Estimates from a network trained on simulations for materials that may not exist.

## cubic CaO (100)/tetragonal Nb<sub>5</sub>Te<sub>4</sub> (110)
ML-r2SCAN+rVV10 results
remark: this method failed a lab check
work per unit area to separate the interface into two free surfaces: 0.65 J/m2

## P63/mmc Er(10-10) on P63/mmc GaS(0001)
ML-r2SCAN+rVV10 results
remark: this method failed a lab check
work per unit area to separate the interface into two free surfaces: 2.17 J/m2

## monoclinic Nb<sub>2</sub>O<sub>5</sub> (100)/orthorhombic YAlO<sub>3</sub> (100)
ML-r2SCAN+rVV10 results
remark: this method failed a lab check
work per unit area to separate the interface into two free surfaces: 1.63 J/m2

## Fm-3m Mg2Si(110) on Fm-3m Rh(100), fit 3
ML-r2SCAN+rVV10 results
remark: this method failed a lab check
work per unit area to separate the interface into two free surfaces: 3.97 J/m2

## R-3m KDyS2(0001) on P21/c MoO2(10-1), fit 2
ML-r2SCAN+rVV10 results
remark: this method failed a lab check
work per unit area to separate the interface into two free surfaces: 0.46 J/m2

## orthorhombic SiS<sub>2</sub> (010)/orthorhombic Ca<sub>2</sub>Sn (100)
ML-r2SCAN+rVV10 results
remark: this method failed a lab check
work per unit area to separate the interface into two free surfaces: 0.43 J/m2

## β-PbF<sub>2</sub> (111)/rock-salt LaBi (100)
ML-r2SCAN+rVV10 results
remark: this method failed a lab check
work per unit area to separate the interface into two free surfaces: 0.87 J/m2

## I4/mmm SrO2(001) on Fm-3m Ni(110), fit 3
ML-r2SCAN+rVV10 results
remark: this method failed a lab check
work per unit area to separate the interface into two free surfaces: 3.48 J/m2

## monoclinic Al<sub>2</sub>O<sub>3</sub> (100)/tetragonal CuGaS<sub>2</sub> (110)
ML-r2SCAN+rVV10 results
remark: this method failed a lab check
work per unit area to separate the interface into two free surfaces: 0.37 J/m2

## tetragonal GeO<sub>2</sub> (110)/cubic ZnAl<sub>2</sub>O<sub>4</sub> (110)
ML-r2SCAN+rVV10 results
remark: this method failed a lab check
work per unit area to separate the interface into two free surfaces: 1.79 J/m2

## fcc Ag (111)/cubic SrHg (110)
ML-r2SCAN+rVV10 results
remark: this method failed a lab check
work per unit area to separate the interface into two free surfaces: 1.64 J/m2

## cubic LiBr (100)/cubic InAs (110), coincidence cell 2
ML-r2SCAN+rVV10 results
remark: this method failed a lab check
work per unit area to separate the interface into two free surfaces: 0.25 J/m2

## α-Ga (100)/tetragonal Ba<sub>2</sub>ZrO<sub>4</sub> (001)
ML-r2SCAN+rVV10 results
remark: this method failed a lab check
work per unit area to separate the interface into two free surfaces: 0.97 J/m2

## monoclinic Ni<sub>3</sub>Sn<sub>4</sub> (001)/cubic Ge (100)
ML-r2SCAN+rVV10 results
remark: this method failed a lab check
work per unit area to separate the interface into two free surfaces: 1.70 J/m2

## P4mm PbTiO3(210) on P4/nmm PbBrF(001)
ML-r2SCAN+rVV10 results
remark: this method failed a lab check
work per unit area to separate the interface into two free surfaces: 0.51 J/m2

## rock-salt InTe (111)/orthorhombic Ca<sub>2</sub>Ge (100)
ML-r2SCAN+rVV10 results
remark: this method failed a lab check
work per unit area to separate the interface into two free surfaces: 1.43 J/m2

## P63/mmc PdTe(0001) on Pna21 ZnCl2(100)
ML-r2SCAN+rVV10 results
remark: this method failed a lab check
work per unit area to separate the interface into two free surfaces: 0.48 J/m2

## rhombohedral MgCN<sub>2</sub> (01-12)/tetragonal W<sub>5</sub>Si<sub>3</sub> (100)
ML-r2SCAN+rVV10 results
remark: this method failed a lab check
work per unit area to separate the interface into two free surfaces: 0.92 J/m2

## R3m NiS(10-11) on Pmn21 Cu2HgSiS4(110)
ML-r2SCAN+rVV10 results
remark: this method failed a lab check
work per unit area to separate the interface into two free surfaces: 0.62 J/m2

## ilmenite-type CaSnO<sub>3</sub> (01-12)/cubic TiN (100)
ML-r2SCAN+rVV10 results
remark: this method failed a lab check
work per unit area to separate the interface into two free surfaces: 1.74 J/m2

## orthorhombic SrBi<sub>2</sub>Ta<sub>2</sub>O<sub>9</sub> (100)/tetragonal PbTiO<sub>3</sub> (100)
ML-r2SCAN+rVV10 results
remark: this method failed a lab check
work per unit area to separate the interface into two free surfaces: 1.64 J/m2

## cubic PbTiO<sub>3</sub> (110)/tetragonal CdZnTe<sub>2</sub> (001) [zincblende (100)]
ML-r2SCAN+rVV10 results
remark: this method failed a lab check
work per unit area to separate the interface into two free surfaces: 0.62 J/m2

## hexagonal Zr<sub>5</sub>Si<sub>3</sub> (10-10)/hexagonal NbB<sub>2</sub> (10-11)
ML-r2SCAN+rVV10 results
remark: this method failed a lab check
work per unit area to separate the interface into two free surfaces: 3.79 J/m2

## tetragonal TiAl (110)/CsCl-type TmTl (110)
ML-r2SCAN+rVV10 results
remark: this method failed a lab check
work per unit area to separate the interface into two free surfaces: 2.24 J/m2

## cubic V<sub>3</sub>Si (100)/monoclinic Pt<sub>6</sub>Si<sub>5</sub> (001)
ML-r2SCAN+rVV10 results
remark: this method failed a lab check
work per unit area to separate the interface into two free surfaces: 4.36 J/m2

## monoclinic Ga<sub>2</sub>O<sub>3</sub> (100)/hexagonal Al<sub>5</sub>C<sub>3</sub>N (0001)
ML-r2SCAN+rVV10 results
remark: this method failed a lab check
work per unit area to separate the interface into two free surfaces: 1.23 J/m2

## cubic Cu<sub>3</sub>Au (111)/rhombohedral Ba<sub>2</sub>NF (10-14)
ML-r2SCAN+rVV10 results
remark: this method failed a lab check
work per unit area to separate the interface into two free surfaces: 1.21 J/m2

## anti-Ruddlesden-Popper Ca<sub>4</sub>P<sub>2</sub>O (110)/orthorhombic PdSe<sub>2</sub> (001)
ML-r2SCAN+rVV10 results
remark: this method failed a lab check
work per unit area to separate the interface into two free surfaces: 0.72 J/m2

## hexagonal Pt<sub>2</sub>Ge (10-10)/trigonal Ti<sub>2</sub>O (0001)
ML-r2SCAN+rVV10 results
remark: this method failed a lab check
work per unit area to separate the interface into two free surfaces: 5.05 J/m2

## Fm-3m PbS(100) on Fd-3m CoCr2O4(100)
ML-r2SCAN+rVV10 results
remark: this method failed a lab check
work per unit area to separate the interface into two free surfaces: 1.15 J/m2

## P63/mmc CuS(0001) on Fm-3m LaN(100)
ML-r2SCAN+rVV10 results
remark: this method failed a lab check
work per unit area to separate the interface into two free surfaces: 1.50 J/m2

## tetragonal Mo<sub>5</sub>Si<sub>3</sub> (100)/fcc Cu (110), coincidence cell 2
ML-r2SCAN+rVV10 results
remark: this method failed a lab check
work per unit area to separate the interface into two free surfaces: 3.75 J/m2